amorphous silicon aluminum phosphorus oxide (Al/(Si+Al+P) = 0.2, P/(Si+Al+P) = 0.09) by ML-r2SCAN+rVV10 (remark: a learned potential made the glass) -> avg. bond length 1.63 angstrom